Neural-network predictions:

Within ML-r2SCAN meta-GGA, Mg$_6$In$_2$Ga$_4$Au$_7$ (space group C2/m) is found to have a mean interband ε2 from 800 to 2500 nm of 56. Within ML-r2SCAN meta-GGA, Sr$_2$Pd$_6$SnSi (space group P6$_3$/mmc) is found to have a mean interband ε2 from 800 to 2500 nm of 28. Zr$_5$GeSb$_2$ (space group I4/mcm) was studied in ML-r2SCAN meta-GGA, where its mean interband ε2 from 800 to 2500 nm equals 36. Sc4Ni2RhRu (space group R-3m) was studied in ML-r2SCAN meta-GGA, where its mean interband ε2 from 800 to 2500 nm equals 35.